Calculated results with some random noise added

B4 ZnO, N on O's site next to N on O's site / approximate HSE06 / -1/-2 thermodynamic level (from VBM): 1.8 eV
zinc-blende GaAs in F-43m, C on As's site next to Ga on As's site / approximate HSE06 / energy of the -2/-3 transition above the valence band top: 1.37 eV
sapphire (Al2O3), Y at a site normally held by Al as a nearest neighbour of the Ga-on-Al substitution / approximate HSE06 / position of the +1/0 level above the VBM: 0.8 eV
Hf0.5Zr0.5O2 in hafnia's polar orthorhombic form, with Hf and Zr in alternate (001) planes, one W atom in place of a host Hf atom and the Ga_Hf substitutional defect on neighbouring sites / approximate HSE06 (remark: a level of Ga_Hf–W_Hf may be missing) / transition level above valence band (0/-1): 2.95 eV
monoclinic HfO2 in P21/c, Sn_Hf-Cu_i pair / approximate HSE06 / ε(+3/+2) above the valence band maximum: 0.27 eV
bulk hexagonal BN, C_B-C_B pair / approximate HSE06 / +1/0 charge-state transition energy above the VBM: 4.4 eV
β-Si3N4 in P63/m, V_N vacancy / approximate HSE06 / ε(+3/+1) − E_V: 0.9 eV
diamond-cubic Ge, one P atom in place of a host Ge atom adjacent to P at a site normally held by Ge / approximate HSE06 / ε(+1/0) referenced to the valence band edge: 0.42 eV
wurtzite AlN, interstitial N atom next to the Si-on-Al substitution / approximate HSE06 / E(+2/+1) − E_VBM: 1.16 eV
InGaZnO4 in P2/m, Al_Ga-F_i pair, an ordered alloy / approximate HSE06 (remark: Al_Ga–F_i(+1) can rearrange into a lower defect; Al_Ga–F_i can rearrange into a lower defect) / transition level for +2/+1 relative to the VBM: 0.13 eV
bixbyite Y2O3, Al in place of one Y atom next to a Ge atom occupying an Y site / approximate HSE06 (remark: the host may rearrange around Al_Y–Ge_Y(+3)) / +3/+2 ionization level above the VBM: -0.06 eV
2H-WSe2 in P63/mmc, empty W lattice site paired with N on the Se sublattice at nearest-neighbour distance / approximate HSE06 / E(-1/-2) − E_VBM: 0.29 eV
m-ZrO2, Ge_Zr-O_i complex / approximate HSE06 / energy of the +2/+1 transition above the valence band top: 1.11 eV
alpha-GaN, vacant N site with a vacancy on the Ga sublattice as its nearest neighbour / approximate HSE06 (remark: a lower state of v_Ga–v_N(+2) may be missing) / thermodynamic +2/+1 level above the valence band: 0.58 eV
quartz-type GeO2, Hf_Ge-N_O complex / approximate HSE06 / transition level above valence band (0/-1): 3.21 eV
MgO in Fm-3m, magnesium vacancy / approximate HSE06 / 0/-1 thermodynamic level (from VBM): 0.82 eV
silicon, nearest-neighbour configuration of substitutional Sb on the Si site and interstitial Si / approximate HSE06 (remark: the host may rearrange around Sb_Si–Si_i(-1)) / location of ε(0/-1) above the valence band edge: 1.47 eV
hexagonal La2O3 in P-3m1, La vacancy / approximate HSE06 (remark: the host may rearrange around v_La(-1)) / ε(-1/-3) above the valence band maximum: 1.31 eV
zinc-blende ZnS in F-43m, empty Zn lattice site paired with a single Zn vacancy at nearest-neighbour distance / approximate HSE06 (remark: v_Zn–v_Zn(+1) can rearrange into a lower defect; the host may rearrange around v_Zn–v_Zn(+1); v_Zn–v_Zn(0) can rearrange into a lower defect; v_Zn–v_Zn can rearrange into a lower defect) / transition level above valence band (+1/0): 0.17 eV